Machine-learning estimates (not simulated directly).

compound	space group	case	functional	remark	result
GaSc6Si8Ge(01-12) slab	R-3m, rhombohedral	-	ML-r²SCAN	-	adsorption energy of N by r2SCAN -1.27 eV
Y2BaS4(001) slab	Pnma, orthorhombic	-	ML-r2SCAN+rVV10	-	surface energy 0.82 J/m²
La6NbNi4As6Pd5	P-6m2, hexagonal	-	ML-r²SCAN	-	bulk modulus 108 GPa
eulytine-type Bi4Ge3O12(100)/cubic GaAs(100) interface, fit 2	-	-	ML-r2SCAN+rVV10 with HSE06 band edges	-	valence offset (film less substrate) -2.49 eV
IrRhBaSb2	I-4m2, tetragonal	-	ML-r2SCAN+rVV10	-	formation energy -0.67 eV per atom
InNi4Gd(110) slab	F-43m, cubic	-	ML-r²SCAN	-	surface energy 1.70 J/m²
Mo2C on α-Ga2O3(0001)	-	-	ML-r²SCAN	-	interface energy 1.26 J/m²
amorphous Si67B33 oxynitride with 31% N	-	-	ML-r2SCAN+rVV10	a learned potential made the glass	density 2.30 g/cm³
hexagonal TaSi2(10-10)/cubic InAs(110) interface	-	-	ML-r2SCAN+rVV10 with HSE06 band edges	this method failed a lab check	electron barrier -0.30 eV
Mn2SnTiSr2O10	P-1, triclinic	-	ML-r²SCAN	-	predicted band gap 2.11 eV
amorphous Co50B39Ba11	-	-	ML-r²SCAN	a learned potential made the glass; the modulus is about 15% above a fully relaxed glass's	Young's modulus 108 GPa
Zn3CdGa8O16	P1	(1-10) surface	ML-r²SCAN	-	surface energy 1.30 J/m²
Cr3Sc2Ge5(11-20) slab	P-6m2, hexagonal	-	an ML model of the study of adsorption in HSE06+D4 (starting from r2SCAN+rVV10's structures)	-	adsorption energy of CO by HSE06+D4 -1.83 eV
HfScBa2S6(110) slab	Fm-3m, cubic	-	ML-r2SCAN+rVV10	-	surface energy 0.68 J/m²
tetragonal Nb3B2(100) deposited on orthorhombic SrBi2Ta2O9(100)	-	-	ML-r2SCAN+rVV10	this method failed a lab check	work of separation 3.50 J/m²
TcBeTi3B7	P-6m2, hexagonal	-	ML-r²SCAN	-	resistivity at 300 K 14.6 μΩ cm
In0.125Ga0.875As0.1875P0.8125/InSb on Ge(110)	-	-	ML-HSE06+SOC	this method failed a lab check	electron barrier from the first layer into the second -0.64 eV
WSi2N4(10-11) slab	R-3m, rhombohedral	-	ML-r²SCAN	-	ionization potential 5.02 eV
a-SiO2/a-HfO2 interface with Lu–Y oxide interlayer (cation ratio 50:50)	-	-	ML-r²SCAN	a learned potential made the glass; this method failed a lab check; the HfO2 is largely crystalline	threshold shift -0.312 V
Au2SbP2(111) slab	C2/m, monoclinic	-	ML-RPBE	-	adsorption energy of OH by RPBE -0.11 eV
SnSiO4	P2	(111) surface	ML-r²SCAN	-	ionization potential 7.68 eV
a-P76Al13B11	-	-	ML-r²SCAN	a learned potential made the glass	formation energy -0.23 eV/atom
tetragonal Mo2N(001)/wolframite-type ZnWO4(110) interface	-	-	ML-r2SCAN+rVV10 with HSE06 band edges	this method failed a lab check	electron barrier 0.55 eV
Bi0.5La0.5ScO3/K0.5Ag0.5Ta0.5Sb0.5O3 heterojunction on a (001) Ba0.5Pb0.5TiO3 substrate	-	-	an ML model of a dielectric-dependent hybrid+SOC	this method failed a lab check	electron barrier from the first layer into the second -0.09 eV